Estimated by a model fitted to DFT

Crystal; Method; Remark; Ideal work of separation [J/m2]
Cmcm SrSn(001) on I4/mmm Ca4P2O(001); estimated r2SCAN+rVV10; this method failed a lab check: work of separation; 0.8
Cmcm V2B3(010) on Fm-3m Au(100); estimated r2SCAN+rVV10; -; 4.4
P42/mmc PtS(110) on I4/mmm Ca4Bi2O(001); estimated r2SCAN+rVV10; -; 1.6
Pt₃Sn(111) on a PbF₂(110) substrate; estimated r2SCAN+rVV10; this method failed a lab check: a work of adhesion's change between two substrates; 0.6